{"compound": "Bi₃Zn₃Ta₁₂Y₄C₁₁", "space_group": "Pmm2", "method": "ML-r²SCAN", "E_f [eV per atom]": -0.61}
{"compound": "Ti₃Fe₁₂Co₁₈B₂Pd₉", "space_group": "P4mm", "method": "ML-r²SCAN", "bare plasma frequency ωpl [eV]": 3.44}
{"compound": "amorphous Zr91Ni9 oxide", "method": "ML-r2SCAN+rVV10", "remark": "a learned potential made the glass", "formation energy per atom (E_form) [eV per atom]": -3.56}
{"compound": "RbKO₆", "space_group": "C2/m", "system": "(111̄) surface, from the bulk band edges", "method": "ML-r²SCAN", "ionization energy [eV]": 4.75}